# Properties predicted by machine learning for real and hypothetical materials (not simulated directly)

When Ag and Hf on each other's sites in thallium silver hafnium telluride TlAg₃HfTe₄ (#10) (charge: 0) is calculated with ML-r2SCAN+rVV10, the ΔE for site exchange of a nearby atom pair is 1.40 eV. When the (130) surface of Fr2Pb5AuO6 (Cm) is calculated with ML-r²SCAN, the γ_surf is 0.22 J m-2. We ran ML-r²SCAN on the potassium niobium oxide K₃Nb₅O₁₄ (#157) and found that its hole mass is 4.3 m0. When the (111) face of Rh-Cu-Cr compound RhCu₃Cr₂ (#115) is calculated with ML-r²SCAN, the γ_surf is 1.96 J m-2. We ran ML-GGA-PBEsol on the Sr-Cu-Ga compound Sr₃CuGa₃ (#12) and found that its bulk modulus B is 36.5 GPa. We ran ML-HSE on N on O's site in SrLa2Al2O7 (I4/mmm) (remark: further charges may be stable) and found that its (−1/0) charge transition level above the VBM is 1.84 eV. We ran ML-r²SCAN on hydrogen in ruthenium at 500 K and found that its GB segregation free energy is -0.51 eV. When a-(MgO)₀.₄₅₈(Y₂O₃)₀.₂₀₅(SiO₂)₀.₃₃₇ is calculated with ML-r²SCAN (remark: a learned potential made the glass), the energy of formation is -3.26 eV/atom. When the barium hafnium oxide Ba₂Hf₇O₁₆ (#148) is calculated with ML-r²SCAN, the r2SCAN electronic dielectric constant is 4.36. When the amorphous SiO₂/HfO₂ interface modified by an oxide layer of 75 at.% Pr and 25 at.% Zr on a cation basis is calculated with ML-r²SCAN (remark: a learned potential made the glass; this method failed a lab check; the HfO2 is largely crystalline), the Vth shift is -0.493 V. We ran ML-RPBE on the (010) face of zirconium titanium nitride Zr₂Ti₂N₃ (#49) and found that its ΔE_H (RPBE) is -0.71 eV. We ran ML-r2SCAN+rVV10 on Be₃Po₃GeTe₃Pb₂ (#2) and found that its estimated band gap is 0.83 eV. We ran ML-r²SCAN on the nickel/InGaAs₂ (110) interface and found that its specific interfacial energy is 0.79 J m-2. We ran ML-r2SCAN+rVV10 on double-layer Cd₃Fe₂O₅Br₂ (remark: this method failed a lab check) and found that its ideal work of separation is 0.306 J m-2. When the rubidium calcium neptunium oxide Rb₂Ca₂NpO₆ (#12) is calculated with ML-r²SCAN, the electron effective mass m* is 19.9 m0. We ran ML-HSE on the (150) face of sodium calcium fluoride NaCaF₃ (#63) (from the bulk band edges) and found that its E_vac − E_VBM is 9.23 eV.